Machine-learning estimates for materials that may not exist

With ML-r2SCAN, we obtain for amorphous HfSiO4 covered by crystalline NbAuC2 (remark: a learned potential made the glass) an unrelaxed work of adhesion of 0.78 J m-2.

Calculations on amorphous Al49Zr26Si25 oxide with ML-r2SCAN+rVV10 (remark: a learned potential made the glass) yield a dens. of 3.59 g/cm3.